Surrogate-model predictions

The As_O-V_Hf complex in monoclinic HfO2 was studied in ML-HSE06, where its complex binding energy for total charge +3 equals 8.46 eV.